Estimated by a model fitted to DFT

1. ZnO [P63mc], Mo on interstitial sites with charge +6, wurtzite: ML-estimated HSE06 activation energy for migration 1.69 eV
2. GeO2 [P42/mnm], Mo(Ge) diffusing via V(Ge) in charge state -2, rutile: ML-r2SCAN energy barrier for diffusion (excluding formation) 3.15 eV
3. rutile TiO2, Ru(i) [+3]: ML-r2SCAN diffusion barrier 2.16 eV
4. ZnTe [F-43m], hydrogen migration by the interstitial mechanism, zinc-blende, charge +1: surrogate HSE06 migration barrier 0.54 eV
5. silicon, Cr on interstitial sites in the -1 charge state: ML-HSE06 long-range migration barrier 0.79 eV
6. diamond, +1 state of substitutional Au on the C sublattice diffusing with a C vacancy: ML-HSE06 energy barrier for diffusion (excluding formation) 8.51 eV
7. ZrSiO4 [I41/amd], interstitial Cu diffusion, zircon-type, charge 0: ML-HSE06 hopping barrier for long-range diffusion 0.16 eV
8. bixbyite In2O3, N_int [-1]: estimated r2SCAN activation energy for migration 1.88 eV
9. rock-salt MgO, Cl on O moving with a neighbouring V_O in charge state +3: ML-estimated HSE06 migration barrier 2.18 eV
10. Al2O3, vacancy-mediated Cu_Al (V_Al partner) in the -5 charge state, θ-phase: ML-estimated r2SCAN energy barrier for diffusion (excluding formation) 2.17 eV
11. zinc-blende AlAs, Pd_int^0: ML-r2SCAN energy barrier for diffusion (excluding formation) 0.39 eV
12. rock-salt ZrN, B atom at an interstitial site: estimated r2SCAN energy barrier for diffusion (excluding formation) 1.68 eV